# Learned estimates of DFT results for known or invented materials

Within ML-HSE06+D3, SbSBr (R3m) is found to have a predicted band gap Eg of 1.66 eV. amorphous In43Ge30Si27 oxide was studied in ML-r2SCAN+rVV10 (remark: a learned potential made the glass), where its mass density ρm equals 4.83 g/cc.